Estimates, from a fitted model

Each compound, then its ML-estimated band gap [eV]
Lu(IO3)3 4.23
As₂B₃KS₁₀ 2.75
cerium niobium tantalum oxide (Ce₃Nb₀.₀₃Ta₀.₉₇O₇) 2.75
V0.86W0.14O2 (P42/mnm) 0.72
potassium tin bromide (K₂SnBr₄) 3.03
Se₀.₂Te₁.₈CdPb 0.84
cubic barium scandium sulfide (BaSc₂S₄) (No. 227) 2.36
Ag₄C₂Er₃O₁₈Sb₃ 2.96